Machine-learning estimates, not calculations

I on the Si sublattice adjacent to S occupying one Si site in 4H-SiC was studied in estimated HSE06, where its binding energy (positive if they attract) (I_Si(0) + S_Si(0) → I_Si–S_Si(0)) equals 1.23 eV.
Within estimated HSE06, the Ca_Zn-Si_Zn complex in crystalline InGaZnO4, with Ga and Zn ordered in rows is found to have an energy gain upon Ca_Zn(0) + Si_Zn(+2) → Ca_Zn–Si_Zn(+2) of 0.16 eV.
A complex of an extra, interstitial Ni atom and a Ni_i interstitial in anatase TiO2 was studied in ML-estimated HSE06, where its binding energy (positive if they attract) (Ni_i(+1) + Ni_i(+1) → Ni_i–Ni_i(+2)) equals -0.04 eV.
Within estimated HSE06, a sodium atom at an interstitial site beside bromine on the oxygen site in beta-Ga2O3 is found to have an association energy for Br_O(+1) + Na_i(+1) → Br_O–Na_i(+2) of -0.3 eV.
An extra Ga atom between lattice sites with substitutional As on the Ga site as its nearest neighbour in wurtzite GaN was studied in estimated HSE06, where its binding energy (positive if they attract) (As_Ga(+2) + Ga_i(+3) → As_Ga–Ga_i(+5)) equals -2.6 eV.
Within ML-predicted HSE06, a vacancy on the silicon site beside a Mg_Hf substitution in zircon-type HfSiO4 is found to have a binding energy of the complex formed via Mg_Hf(+1) + v_Si(0) → Mg_Hf–v_Si(+1) of 1.45 eV.
An extra O atom between lattice sites immediately neighbouring I substituting for N in wurtzite AlN was studied in surrogate HSE06, where its binding energy (positive if they attract) (I_N(+2) + O_i(0) → I_N–O_i(+2)) equals 0.21 eV.
The Se_O-Si_Sn pair in tetragonal rutile SnO2 was studied in ML-estimated HSE06, where its energy lowering upon pairing, Se_O(0) + Si_Sn(0) → Se_O–Si_Sn(0) equals 0.48 eV.